A fitted model's guesses for possibly hypothetical materials (not calculations)

AlGeBi3 [Pnma], Al vacancy, in the growth that favours it most
functional: ML-r²SCAN with HSE06 band edges
remark: further charges may be stable
formation energy (E_F = E_g/2): 0.95 eV

K3ScCr2Se6 [C2/m, #12], substitutional barium impurity at the potassium site (Ba_{K}), Δμ at the growth limit of lowest defect ΔH_f
functional: ML-r²SCAN with HSE06 band edges
remark: further charges may be stable
formation energy (E_F = E_g/2): 0.12 eV

GeSiS4 [I-4], Sn on S's site
functional: an ML model of the study of a defect (r²SCAN, against HSE06's band edges)
remark: further charges may be stable
defect formation energy at mid-gap under the most favorable growth conditions: 2.24 eV

ordered Ga0.75Al0.25P [P-43m, #215], substitutional silicon impurity at the aluminum site (Si_{Al})
functional: an ML model of the study of a defect (r²SCAN, against HSE06's band edges)
remark: further charges may be stable
defect formation energy at mid-gap under the most favorable growth conditions: 0.11 eV

Li3TaO4 [C2/c], Mg on Li's site, in the growth that favours it most
functional: ML-r²SCAN with HSE06 band edges
remark: further charges may be stable
formation energy (E_F = E_g/2): -1.11 eV

BN [P63mc], Sn on B's site, in the growth that favours it most
functional: ML-r²SCAN with HSE06 band edges
remark: further charges may be stable
formation energy (E_F = E_g/2): 7.11 eV

SrLa2BiO9 [C2/m, #12], bismuth vacancy defect (Vac_{Bi}), Δμ at the growth limit of lowest defect ΔH_f
functional: ML-r²SCAN with HSE06 band edges
remark: further charges may be stable
formation energy (E_F = E_g/2): 3.59 eV

ordered Ga0.75Al0.25N [Pm, #6], substitutional vanadium impurity at the gallium site, Δμ at the growth limit of lowest defect ΔH_f
functional: ML-r²SCAN with HSE06 band edges
remark: further charges may be stable
formation energy (E_F = E_g/2): 1.16 eV

PrInS3 [Pnma, #62], substitutional fluorine impurity at the sulfur site (F_{S}), Δμ at the growth limit of lowest defect ΔH_f
functional: ML-r²SCAN with HSE06 band edges
remark: further charges may be stable
formation energy (E_F = E_g/2): 0.24 eV

SiSeS [P21/c, #14], substitutional indium impurity at the silicon site (In_{Si})
functional: an ML model of the study of a defect (r²SCAN+rVV10, against HSE06's band edges, with one trapped carrier's self-interaction removed)
remark: further charges may be stable
defect formation energy at mid-gap under the most favorable growth conditions: 0.81 eV

Li3AgZn2In2Al2S10 [P1, #1], substitutional phosphorus impurity at the sulfur site (P_{S})
functional: an ML model of the study of a defect (r²SCAN+rVV10, against HSE06's band edges)
remark: further charges may be stable
defect formation energy at mid-gap under the most favorable growth conditions: 1.66 eV

InGaO3 [P63/mmc, #194], oxygen self-interstitial (O_{i}), Δμ at the growth limit of lowest defect ΔH_f
functional: ML-r²SCAN with HSE06 band edges
remark: further charges may be stable
formation energy (E_F = E_g/2): 3.40 eV